Compound  Space group  Case  Method  Remark  Result
VNi3 on InP(110)  -  -  ML-r2SCAN  -  energy per unit interface area 0.56 J/m^2
Ag₄Zn₃Ru  No. 25  -  ML-r2SCAN  -  G 34.8 GPa
AgZn7Al5  Imm2  -  ML-r2SCAN  -  formation enthalpy 0.05 eV/atom
Zn₉Cr₂WN₁₂  No. 160  -  ML-r2SCAN  -  electronic contribution to the dielectric constant 8.2
Ba3Mn2TiO9  P63/mmc  -  ML-r2SCAN+U, with HSE06's ε∞  -  static k value 32.5
Si₀.₃₇₅Ge₀.₅₃₁₂₅Sn₀.₀₉₃₇₅/Ge₀.₉₃₇₅Si₀.₀₆₂₅ heterostructure, strained to Si₀.₃₁₂₅Ge₀.₆₈₇₅ (001)  -  -  ML-HSE06 with spin–orbit coupling  this method failed a lab check  valence band offset Ev(Si₀.₃₇₅Ge₀.₅₃₁₂₅Sn₀.₀₉₃₇₅) − Ev(Si₀.₀₆₂₅Ge₀.₉₃₇₅) -0.09 eV
1L PtS₂ in contact with Al(111)  -  -  ML-r2SCAN+rVV10  -  unrelaxed work of separation W_sep 0.77 J/m^2
Sr₂AuO₃  No. 71  (130) surface plane  ML-r2SCAN+rVV10  -  surface formation energy 0.93 J/m^2